# Output of a DFT surrogate for known or invented materials (not first-principles results)

Crystal  Functional  Remark  Ideal work of separation (W_sep) [J/m^2]
Immm Li2PdO2(001)/I4/mmm TiAl3(112) interface  ML-r²SCAN+rVV10  this method failed a lab check  1.89
Fm-3m Fe3Si(111)/I4/mmm TiH2(101) interface  ML-r²SCAN+rVV10  this method failed a lab check  3.07